Surrogate-model predictions

- wurtzite GaN (P6_3mc), Hf-Sb pair (Hf_Ga–Sb_Ga): ML-estimated DFT-HSE06 association energy (Hf_Ga^+ + Sb_Ga^2+ -> (Hf_Ga-Sb_Ga)^3+, positive means attraction) -0.85 eV
- monoclinic HfO2 (P2_1/c), Ca-Mn pair (Ca_Hf–Mn_Hf): surrogate DFT-HSE06 association energy (neutral pair from neutral constituents, positive means attraction) 0.83 eV